# Predictions of a model fitted to DFT for possibly hypothetical materials (not calculations)

Q: What does ML-r²SCAN give for VZn4Fe3Ir2Rh6 in P-4m2?
A: The shear modulus is 96 GPa.

Task: estimate the ML-r²SCAN result for Pt₇InCdBa₁₄ in P-3m1.
Answer: shear modulus 9 GPa

Task: estimate the ML-r²SCAN result for Hf₂NiGeCu₂Al₂ in P-4m2.
Answer: shear modulus 64 GPa

Q: What does ML-r²SCAN give for Bi₂Cu₂La₂O in C2/m?
A: The shear modulus is 33 GPa.

Q: What does ML-r²SCAN give for AlCu₆Sc₁₂ in Im-3?
A: The shear modulus is 38 GPa.

Q: What does ML-r²SCAN give for CoHf₃C in Cmcm?
A: The shear modulus is 91 GPa.

Task: estimate the ML-r²SCAN result for Mn₃Sr₆Ba₂C₆N₂ in C2/m.
Answer: shear modulus 22 GPa

Q: What does ML-r²SCAN+U give for CuNa₃F₆ in Ia-3?
A: The shear modulus is 23 GPa.

Q: What does ML-r²SCAN give for CaSbZnVO₆ in P2₁?
A: The shear modulus is 71 GPa.

Q: What does ML-r²SCAN give for CuCeSi in P6₃/mmc?
A: The shear modulus is 53 GPa.

Q: What does ML-r²SCAN+rVV10 give for BaCaS in C2/m?
A: The shear modulus is 11 GPa.

Q: What does ML-r²SCAN give for Al₂MgCaC₂N₆ in P2₁?
A: The shear modulus is 43 GPa.

Q: What does ML-r²SCAN+rVV10 give for HgCa₁₆Ba₇Br₄₈ in Cm?
A: The shear modulus is 9 GPa.

Task: estimate the ML-r²SCAN result for AlZn₂Au₆ in C2/m.
Answer: shear modulus 22 GPa

Task: estimate the ML-r²SCAN result for Ir₂GeNb in Pmn2₁.
Answer: shear modulus 92 GPa

Q: What does ML-r²SCAN+rVV10 give for CoPrC₂ in P4₁?
A: The shear modulus is 88 GPa.

Task: estimate the ML-r²SCAN result for Sn₂Ag₃Ca₃ in P4/nmm.
Answer: shear modulus 23 GPa

Q: What does ML-r²SCAN+rVV10 give for MgNa₂Cs₈O₂F₈ in Pbam?
A: The shear modulus is 14 GPa.

Q: What does ML-r²SCAN give for InPdMo2O6 in Amm2?
A: The shear modulus is 59 GPa.

Q: What does ML-r²SCAN+D4 give for La3S12As2 in P-3m1?
A: The shear modulus is 11 GPa.

Task: estimate the ML-r²SCAN result for PdCoY₂ in P4/mmm.
Answer: shear modulus 42 GPa

Q: What does ML-r²SCAN give for AuNiCuMg₂ in P-1?
A: The shear modulus is 37 GPa.

Q: What does ML-r²SCAN give for Al₂GaCoO₆ in P-1?
A: The shear modulus is 115 GPa.

Task: estimate the ML-r²SCAN+rVV10 result for Cu₄Te₃C₂S₃ in C2/m.
Answer: shear modulus 17 GPa